Surrogate-model predictions

{"formula": "Fm-3m Ir(100) on R-3m KSmS2(0001)", "xc": "ML-predicted r²SCAN+rVV10", "remark": "this method failed a lab check: work of separation", "work of interfacial separation [J m⁻²]": 0.5}
{"formula": "Pbcn Mo2C(010) on P63/mmc Ti2AlC(0001)", "xc": "ML-predicted r²SCAN+rVV10", "work of interfacial separation [J m⁻²]": 4.81}
{"formula": "ZrTe(10-11) on top of BaI2(001)", "xc": "ML-predicted r²SCAN+rVV10", "remark": "this method failed a lab check: work of separation", "work of interfacial separation [J m⁻²]": 0.82}
{"formula": "Fe(110) on S-ended Ti2SC(0001) (211 MAX structure)", "xc": "ML-predicted r²SCAN+rVV10", "remark": "this method has passed no lab check, and failed one on pairs that react", "work of separation (WoS) [J m⁻²]": 2.55}